Estimated by a model fitted to DFT

{"formula": "film of Rh(111) on HfSi2(101)", "xc": "ML-predicted r2SCAN+rVV10", "remark": "this method has passed no lab check, and failed one on pairs that react", "work of separation [J/m²]": 4.59}
{"formula": "B13C2(0001)/Rh(111)", "xc": "ML-predicted r2SCAN+rVV10", "work of separation [J/m²]": 5.19}
{"formula": "NiB(010)/CsHgF3(110)", "xc": "ML-predicted r2SCAN+rVV10", "remark": "this method failed a lab check: work of separation", "work of separation [J/m²]": 1.06}
{"formula": "film of Rh(001) on WO3(−101)", "xc": "ML-predicted r2SCAN+rVV10", "remark": "this method failed a lab check: a work of adhesion's change between two substrates", "work of separation [J/m²]": 0.99}
{"formula": "Hf(0001)/SrPd2(111)", "xc": "ML-predicted r2SCAN+rVV10", "work of separation [J/m²]": 2.63}
{"formula": "film of Ca(111) on Pd2Si(10−11)", "xc": "ML-predicted r2SCAN+rVV10", "remark": "this method has passed no lab check, and failed one on pairs that react", "work of separation [J/m²]": 2.57}
{"formula": "FeRh(110)/CaSe(100)", "xc": "ML-predicted r2SCAN+rVV10", "remark": "this method failed a lab check: work of separation", "work of separation [J/m²]": 1.41}
{"formula": "ScRh3(100)/CuAl(10-1)", "xc": "ML-predicted r2SCAN+rVV10", "work of separation [J/m²]": 5.1}
{"formula": "Nb(110)/Ni3Si(111)", "xc": "ML-predicted r2SCAN+rVV10", "work of separation [J/m²]": 4.56}
{"formula": "P4132 Ta3Al2C(100) on Fd-3m ScNi2(100)", "xc": "ML-predicted r2SCAN+rVV10", "work of separation [J/m²]": 4.44}
{"formula": "Pna21 ZnCl2(010) on P3m1 CuScS2(11-20)", "xc": "ML-predicted r2SCAN+rVV10", "work of separation [J/m²]": 1.06}
{"formula": "Pnma CoB(001) on I-42d MgGeP2(100)", "xc": "ML-predicted r2SCAN+rVV10", "remark": "this method failed a lab check: work of separation", "work of separation [J/m²]": 2.88}